Machine-learning estimates, not calculations

{"compound": "Pm-3m LaPd3(100) on a P-6m2 MoC(10-10) substrate", "method": "ML-predicted r2SCAN+rVV10", "ideal work of separation [J/m2]": 4.03}
{"compound": "Pm-3m Ti3InN(111) on a P-6m2 GaSe(0001) substrate", "method": "ML-predicted r2SCAN+rVV10", "remark": "this method failed a lab check: work of separation", "ideal work of separation [J/m2]": 1.07}
{"compound": "P63/mmc BaAgSb(11-20) on a R-3m KLaTe2(0001) substrate", "method": "ML-predicted r2SCAN+rVV10", "ideal work of separation [J/m2]": 0.53}
{"compound": "Tl(0001)–N-ended Ti3AlN(111) (antiperovskite structure) interface", "method": "ML-predicted r2SCAN+rVV10", "remark": "this method has passed no lab check, and failed one on pairs that react", "ideal work of separation [J/m2]": 1.24}
{"compound": "Fm-3m TbAs(100) on a Fd-3m ZnCr2O4(100) substrate", "method": "ML-predicted r2SCAN+rVV10", "remark": "this method failed a lab check: work of separation", "ideal work of separation [J/m2]": 1.97}
{"compound": "P21/m Ir4Si5(001) on I-4 InPS4(100)", "method": "ML-predicted r2SCAN+rVV10", "remark": "this method failed a lab check: work of separation", "ideal work of separation [J/m2]": 1.1}
{"compound": "Pt(001)–HfSiO4(101) (zircon structure) interface", "method": "ML-predicted r2SCAN+rVV10", "remark": "this method failed a lab check: a work of adhesion's change between two substrates", "ideal work of separation [J/m2]": 1.49}
{"compound": "Pm-3m VRh3(100) on a Fm-3m YSe(100) substrate", "method": "ML-predicted r2SCAN+rVV10", "ideal work of separation [J/m2]": 2.41}
{"compound": "Pnma FeB(210) on a P4/nmm LaOF(001) substrate", "method": "ML-predicted r2SCAN+rVV10", "remark": "this method failed a lab check: work of separation", "ideal work of separation [J/m2]": 1.04}
{"compound": "P63/mmc Be(0001) on R-3c InF3(01-12)", "method": "ML-predicted r2SCAN+rVV10", "remark": "this method failed a lab check: work of separation", "ideal work of separation [J/m2]": 0.68}
{"compound": "Pnma PtSi(100) on R-3m RbSmO2(0001)", "method": "ML-predicted r2SCAN+rVV10", "remark": "this method failed a lab check: work of separation", "ideal work of separation [J/m2]": 0.79}
{"compound": "P63/mmc Pm(0001) on a Fd-3m PrMg2(111) substrate", "method": "ML-predicted r2SCAN+rVV10", "ideal work of separation [J/m2]": 2.05}